Surrogate-model predictions

formula, theory, remark, result
V(110) on YAlO3(001) (orthorhombic perovskite structure), ML-predicted r2SCAN+rVV10, this method failed a lab check: a work of adhesion's change between two substrates, reversible work per unit area to separate the interface into two free surfaces 2.46 J/m2
RuO2 (100) (P42/mnm)/GaSe (0001) (P63/mmc) interface, ML-predicted r2SCAN+rVV10, this method failed a lab check: work of separation, work per unit area to separate the interface into two free surfaces 0.36 J/m2
ScAl3 (110) (Pm-3m)/Ca (110) (Fm-3m) interface, ML-predicted r2SCAN+rVV10, -, work per unit area to separate the interface into two free surfaces 1.75 J/m2
R-3m NaHF2(01-12) on F-43m TiCoSb(110), ML-predicted r2SCAN+rVV10, -, work per unit area to separate the interface into two free surfaces 0.5 J/m2
Pt2Si3 (0001) (P63/mmc)/MoO2 (101) (P42/mnm) interface, ML-predicted r2SCAN+rVV10, -, work per unit area to separate the interface into two free surfaces 2.41 J/m2
Fm-3m Fe3Si(110) on P21/c MoO2(010), ML-predicted r2SCAN+rVV10, -, work per unit area to separate the interface into two free surfaces 2.27 J/m2
Cd (10-11) (P63/mmc)/ZrO2 (110) (Fm-3m) interface, ML-predicted r2SCAN+rVV10, this method failed a lab check: work of separation, work per unit area to separate the interface into two free surfaces 0.84 J/m2
Ac (110) (Fm-3m)/CaTiO3 (010) (Pnma) interface, ML-predicted r2SCAN+rVV10, this method failed a lab check: work of separation, work per unit area to separate the interface into two free surfaces 1.91 J/m2
BaMoO3 (100) (Pm-3m)/CaS (100) (Fm-3m) interface, ML-predicted r2SCAN+rVV10, this method failed a lab check: work of separation, work per unit area to separate the interface into two free surfaces 1.91 J/m2
In (101) (I4/mmm)/Ag (110) (Fm-3m) interface, ML-predicted r2SCAN+rVV10, -, work per unit area to separate the interface into two free surfaces 1.69 J/m2
ScAl3 (100) (Pm-3m)/BaAg5 (10-10) (P6/mmm) interface, ML-predicted r2SCAN+rVV10, -, work per unit area to separate the interface into two free surfaces 2.01 J/m2
Cmcm FeAl6(111) on P-3m1 ZrTe2(0001), ML-predicted r2SCAN+rVV10, -, work per unit area to separate the interface into two free surfaces 0.59 J/m2
LaCuO3 (11-20) (R-3c)/ZrPtGe (101) (Pnma) interface, ML-predicted r2SCAN+rVV10, -, work per unit area to separate the interface into two free surfaces 3.86 J/m2
Mo (111) (Im-3m)/Ag5SbS4 (010) (Cmc21) interface, ML-predicted r2SCAN+rVV10, this method failed a lab check: work of separation, work per unit area to separate the interface into two free surfaces 3.19 J/m2
TmIn3 (110) (Pm-3m)/Sn (100) (I41/amd) interface, ML-predicted r2SCAN+rVV10, -, work per unit area to separate the interface into two free surfaces 1.45 J/m2
ZnSiAs2 (110) (I-42d)/AgAuF4 (110) (I4/mcm) interface, ML-predicted r2SCAN+rVV10, -, work per unit area to separate the interface into two free surfaces 1.65 J/m2